Estimates, from a fitted model

Columns: ML-estimated coefficient of thermal conductivity [W/(m K)]; ML-estimated shear modulus [gigapascals]
TbSbPd = 2.16 44.4
Bi2Zn2Yb = 1.92 19.4
FeMoTe = 6.3 34.6
Rh0.67S1.5O0.5 = 6.1 49.6
Hf0.4Si0.6N0.94 = 16.8 138
As6N6.6O4.4 = 8.7 21.4
ZrCoSb0.4Si0.6 = 8.8 87
EuSc0.7In0.3O3 = 3.88 74
Ag3CsO2 = 0.86 8.4
YLi3K2O4 = 2.61 36.7
Sn2AgSr2AsS8 = 0.57 17.8
AlLiBa2S4 = 1.41 25.6
Al2Zn3Si3O12 = 3.86 88
PdTiCa2O6 = 3.51 89
K4HgF6 = 1.29 12.8
Ti2NiO5 = 3.89 79
AlCeSe2O = 1.42 30.5
Ho5.7Tl0.3CdLi2 = 6.2 20.4
Sn3Mg8Si = 3.84 36.6
Ca1.008Mg0.3936Co0.5904Fe0.005Mn0.003C2O6 = 3.62 44.3
Ti2HoRb4Br15 = 0.449 6.6
Bi2InGa (R3m) = 2.88 16.4
CrZrSe3 = 1.55 27.5
Ir2CrNa = 22.6 73
CsBS2 = 1.42 5.9
Nb2P0.5S0.5C = 26.7 124
O0.9Te0.1 = 2.80 12.0
AgGa4InS8 (C2) = 1.39 21.7
Ca6RbAs3I4 = 1.17 18.2
SrSiC9N14 = 4.75 13.0
RbTe2Bi = 0.68 15.4
PdTmSb = 3.04 47.4